Rough figures, taken from calculations and perturbed at random

- wurtzite AlN, nearest-neighbor pair of Zr replacing an Al atom and Mg in place of one Al atom: approximate HSE06 ε(+1/0) above the valence band maximum -0.12 eV
- monoclinic ZrO2, Sr replacing a Zr atom beside a Nb atom occupying a Zr site: approximate HSE06 (remark: the host may rearrange around Nb_Zr–Sr_Zr(+2); a lower state of Nb_Zr–Sr_Zr(+2) may be missing; the host may rearrange around Nb_Zr–Sr_Zr(+1)) transition level above valence band (+2/+1) 0.64 eV